Calculated results with some random noise added

approximate HSE06 gives a nearest-neighbor pair of an extra, interstitial N atom and S on the Si site in c-Si a binding energy evaluated at the conduction band's bottom of 1.4 eV.

approximate r2SCAN predicts that diffusing Pt interstitials in the +2 charge state in LiTaO3 (R3c) (rhombohedral) has a migration barrier (in all three dimensions) of 1.01 eV.

approximate HSE06 gives Ge on Ga's site next to a vacancy of N in hexagonal GaN an energy of the +2/+1 transition below the conduction band bottom of 1.11 eV.

approximate HSE06 gives the nearest-neighbour configuration of Hf on the Si sublattice and Mg on the Si sublattice in α-quartz SiO2 (remark: the host may rearrange around Hf_Si–Mg_Si(0); the host may rearrange around Mg_Si(0)) a neutral complex dissociation energy of 1.59 eV.